formula & symmetry & functional & remark & result \\
\hline
amorphous Ge19Si7S34Te40 & - & an ML model of a learned potential & - & density ρ 3.9 g/cm³ \\
Mo₂Pd₂AcSr₃O₁₂ & No. 6 & ML-DFT-HSE06 & - & predicted bandgap 0.5 eV \\
iron (110) [Im3̄m] on an InGaO₃ (112̄0) [P6₃/mmc] substrate, coincidence cell 2 & - & ML-r2SCAN+rVV10 with HSE06 band edges & this method failed a lab check & Schottky barrier to the conduction band 0.0 eV \\
amorphous As22Ge5Te52S21 & - & ML-DFT-HSE06 & a learned potential made the glass & predicted band gap (tail states excluded) 1.5 eV \\
crystalline TaNi on amorphous ZrO2 with 2 O/nm² between them & - & ML-DFT-r2SCAN & a learned potential made the glass; this method failed a lab check & effective work function of the metal on the dielectric 3.9 eV \\
Sc₄CaY & No. 216 & ML-DFT-r2SCAN & - & plasma frequency ωp 1.9 eV \\
NaCuBi3P2PdO12 & P21/c & ML-DFT-HSE06 & - & predicted bandgap 3.1 eV \\
monolayer phosphorene on Pd(110) & - & ML-r2SCAN+rVV10 & - & unrelaxed work of separation W_sep 3.3 J/m2 \\
a-Zn₂₆.₁Sn₉.₂Ge₆.₇O₅₈ & - & ML-r2SCAN+rVV10 & a learned potential made the glass & density ρ 5.7 g/cm³ \\
rhodium (111) [Fm3̄m] on a barium titanate (110) [P4mm] substrate & - & ML-r2SCAN+rVV10 with HSE06 band edges & this method failed a lab check & Schottky barrier to the conduction band 0.2 eV \\
RhRu₃₂Ir₇V₄₀ & No. 36 & ML-DFT-r2SCAN & - & plasma frequency ωp 2.8 eV \\
Mn7Nb5SiPt3 & Cmmm & ML-DFT-r2SCAN & - & E_f -0.4 eV per atom \\
Ag₃In/3C-SiC (100) interface & - & ML-r2SCAN with HSE06 band edges & this method failed a lab check & Schottky barrier to the conduction band 0.5 eV \\
Cu₅Na₄CsGeF₁₈(113) surface & No. 115 & ML-DFT-r2SCAN & - & workfunction 5.3 eV \\
β-Ga₁.₇₅In₀.₂₅O₃/β-In₀.₅Al₁.₅O₃ heterostructure on β-Al₁.₂₅In₀.₂₅Ga₀.₅O₃(2̄01) & - & an ML model of a dielectric-dependent hybrid with spin–orbit coupling & this method failed a lab check & ΔEc (second layer relative to the first layer) 1.0 eV \\
AlLi₁₆SiSb₄ & No. 12 & ML-DFT-r2SCAN & - & G 28 GPa \\